Surrogate-model predictions

Q: What does surrogate HSE06 give for Te on Si's site next to interstitial vanadium (V, which isn't a vacancy) in 4H-SiC (space group P63mc)?
A: The binding energy (positive if they attract) (Te_Si(+1) + vanadium_i(+1) → Te_Si–vanadium_i(+2)) is 0.5 eV.

Q: What does ML-HSE06 give for the K–F complex (K_i–F_O) in θ-aluminium oxide?
A: The binding energy (positive if they attract) (F_O(-1) + K_i(+1) → F_O–K_i(0)) is 1.41 eV.

Q: What does ML-HSE06 give for the Mo–Be complex (Mo_Ga–Be_Ga) in β-gallia?
A: The binding energy (positive if they attract) (between neutral defects) is 2.5 eV.

Q: What does estimated HSE06 give for the Sc–Ag complex (Sc_Hf–Ag_Hf) in polar orthorhombic hafnium dioxide (space group Pca2_1)?
A: The binding energy (positive if they attract) (Fermi level at mid-gap) is -0.35 eV.

Task: estimate the ML-predicted HSE06 result for the K–S complex (K_i–S_Si) in diamond cubic silicon (space group Fd-3m).
Answer: binding energy (positive if they attract) (Fermi level at mid-gap) 0.38 eV

Q: What does surrogate HSE06 give for the P–Ba complex (P_Si–Ba_Si) in quartz (silicon dioxide) (space group P3_221)?
A: The binding energy (positive if they attract) (Ba_Si(-1) + P_Si(+1) → Ba_Si–P_Si(0)) is 1.91 eV.

Task: estimate the estimated HSE06 result for Ge on Cd's site next to O on Te's site in zinc-blende CdTe (space group F-43m).
Answer: binding energy (positive if they attract) (Ge_Cd(+2) + O_Te(0) → Ge_Cd–O_Te(+2)) 0.15 eV

Q: What does estimated HSE06 give for vanadium at an interstitial site next to substitutional Mg in diamond (carbon)?
A: The binding energy (positive if they attract) (Mg_C(0) + vanadium_i(+1) → Mg_C–vanadium_i(+1)) is 4.96 eV.

Task: estimate the ML-estimated HSE06 result for the vacancy–Se complex (V_Ga–Se_Sb) in cubic gallium antimonide.
Answer: binding energy (positive if they attract) (Se_Sb(+1) + v_Ga(-1) → Se_Sb–v_Ga(0)) 0.74 eV

Task: estimate the estimated HSE06 result for P on O's site next to interstitial O in HfZrO4 (space group Pc) (an ordered alloy).
Answer: binding energy (positive if they attract) (P_O(+3) + O_i(-2) → P_O–O_i(+1)) 3.01 eV

Q: What does ML-estimated HSE06 give for the P–Mo complex (P_Ga–Mo_Ga) in zincblende gallium(III) arsenide (space group F-43m)?
A: The binding energy (positive if they attract) (Fermi level at the valence band's top) is -0.69 eV.

Task: estimate the ML-estimated HSE06 result for the Fe–N complex (Fe_i–N_Te) in cubic zinc telluride.
Answer: binding energy (positive if they attract) (N_Te(-1) + Fe_i(+1) → N_Te–Fe_i(0)) 0.66 eV

Task: estimate the ML-estimated HSE06 result for Al on B's site next to La on B's site in h-BN (space group P63/mmc).
Answer: binding energy (positive if they attract) (Fermi level at the conduction band's bottom) 0.77 eV

Task: estimate the ML-HSE06 result for the Cu–S complex (Cu_i–S_N) in wurtzite gallium(III) nitride (space group P6_3mc).
Answer: binding energy (positive if they attract) (between neutral defects) 0.91 eV

Task: estimate the surrogate HSE06 result for the Zr–Sn complex (Zr_Si–Sn_Si) in β-silicon nitride.
Answer: binding energy (positive if they attract) (Sn_Si(-2) + Zr_Si(0) → Sn_Si–Zr_Si(-2)) 0.48 eV